Estimates, from a fitted model

Columns: ML-estimated bandgap [eV]; ML-estimated mean atomic volume [Å³]; ML-estimated hardness [GPa]
Y0.95Zn0.05GaWO6: 3.87 11.8 7.9
K0.75Rb0.25Ge5BO12: 4.78 13.1 7.4
Ge4PdIn2S11: 2.26 23 2.69
Y4AlPS9: 2.44 21 4.20
Na0.8K0.2AlO2: 5.94 12.8 5.3
Pr0.03Al5Gd2.97O12: 6.24 11.1 14.6
I4SrZn (#88): 4.14 39 0.68
In0.1Ga0.9AgSe2: 1.72 25 1.95